Properties predicted by machine learning for real and hypothetical materials.

With ML-DFT (r2SCAN), we obtain for the (30-31) face of YNb$_{3}$Co$_{2}$ in P6/mmm a surface energy σ of 2.10 J/m2.

Calculations on the (100) face of Ga$_{2}$Ge$_{2}$O$_{7}$ in P1 (from the bulk band edges) with ML-hybrid DFT (HSE06) yield a valence band maximum below the vacuum level of 9.93 eV.

With ML-hybrid DFT (HSE06), we obtain for Ca$_{3}$W$_{2}$O$_{9}$ in R-3c a clamped-ion dielectric permittivity ε(∞) of 3.80.

Calculations on GdRh2B2C in I4/mmm with ML-DFT (PBEsol) yield an electron-phonon resistivity at 300 K of 17.4 uOhm cm.

Calculations on O on Se's site in FeSbSe in P21/c (in the growth that favours it most) with ML-r2SCAN with HSE06 band edges (remark: further charges may be stable) yield a defect formation energy at mid-gap of 2.03 eV.

Calculations on β-AlGaO3/β-Al1.5In0.25Ga0.25O3 on β-Al1.25In0.5Ga0.25O3(−201) with an ML model of a dielectric-dependent hybrid + spin-orbit coupling (remark: this method failed a lab check) yield a conduction band discontinuity ΔE$_{c}$ (positive if higher in β-Al$_{1.5}$In$_{0.25}$Ga$_{0.25}$O$_{3}$) of 0.21 eV.

Calculations on Sc2BaAl in P4/nmm with ML-DFT (r2SCAN) yield a shear modulus G of 19.1 GPa.

Calculations on an arsenic vacancy defect in GaAsP in Pnma (in the growth environment that most promotes this defect) with ML-r2SCAN+rVV10 with HSE06 band edges (remark: further charges may be stable) yield a defect formation energy at mid-gap of 1.87 eV.

With ML-DFT (r2SCAN), we obtain for a Mn$_{3}$Os gate electrode on silica (remark: a learned potential made the glass) a work of adhesion W$_{ad}$ for rigid separation of 1.24 J/m2.

With ML-r2SCAN+rVV10 with HSE06 band edges, we obtain for ZrO2-terminated barium zirconate (001) (cubic perovskite type) with a lead(111) overlayer an n-type Schottky barrier height of 1.69 eV.

Calculations on a neutral Bi vacancy in Ac2Bi2Ge2OF2 in I4/mmm (Bi-rich) with ML-DFT (r2SCAN) yield an E$_{form}$ of 1.02 eV.

Calculations on the (20-1) face of Sc$_{3}$Au$_{4}$Zn$_{2}$ in C2/m with ML-DFT (r2SCAN) yield a workfunction of 3.68 eV.

With ML-r2SCAN+rVV10, we obtain for a neutral S vacancy in Cu6Cd2As2S5 in R-3m (S-rich) an E$_{form}$ of 1.44 eV.

With ML-DFT (r2SCAN), we obtain for Ga$_{7}$Ti(BF$_{4}$)$_{8}$ in P1 a shear modulus G of 5.0 GPa.

Calculations on NiScAlS$_{4}$ in Imma with ML-r2SCAN+rVV10 yield a formation enthalpy of -1.36 eV atom⁻¹.

Calculations on RbSn$_{2}$H$_{8}$ in P-1 with ML-hybrid DFT (HSE06) yield an estimated E$_{gap}$ of 3.70 eV.